Approximate values from a learned model for known or invented materials (not simulated directly)

Calculations on an a-Nd2Hf2O7/GaN stack with ML-r2SCAN with hybrid band edges (remark: a learned potential made the glass; this method failed a lab check; 4f levels left out) yield a conduction band offset (CBO, barrier for electrons) of 1.71 eV.